Estimates, from a fitted model

For each compound: ML-estimated bandgap [eV]; ML-estimated Debye temperature [K]
NaCu4AsTe4: 0.9 176
Cu0.97Tl0.03GeIrS4: 1.2 309
Y2Fe3CCl8: 2.4 211
Cs6Si9Ti3C2S30: 2.1 229
BaAu2S1.9Ge0.1: 2.3 135
NaFe2BiSe5: 0.55 177
K3AgSb4Te8: 0.70 160
HoEuOSe [P4/nmm]: 0.9 244
BaCdGeS4: 3.3 227
Tb(CuS)3: 1.6 288
V2Pb0.85Cd0.15O6: 2.4 324
KNd0.8La0.2SiS4: 3.5 243
Rb0.3K0.7CdCO3F: 5.2 320
PBO3: 6.9 357
KScTe2: 1.7 211
In1.8Cu0.5Se2.2: 1.0 200
BeSnP2: 1.6 441
S2WO6: 3.3 238
BaIn2SiSe6: 2.4 195
Na1.5Ag0.5Se: 2.4 211
KCoCl3: 3.5 212
CsCeCdS3 [Cmcm]: 2.7 192
YbV2In0.04Bi0.96O8: 2.7 362
Li2ZnSn0.93Ge0.07S4: 2.8 316
Ba3FeIO4: 2.3 240
Cu1.5Ag0.5MnSnS4: 1.6 256
Si0.2Sn0.8O2: 4.1 574
CsGa5Cd4Se12: 2.3 193
Cs3N: 1.0 86.5
Cu0.01Ni0.99H2O2: 3.3 491
Cs5Sb5Se12: 1.6 128
TlHo0.98Lu0.02Se2: 1.5 181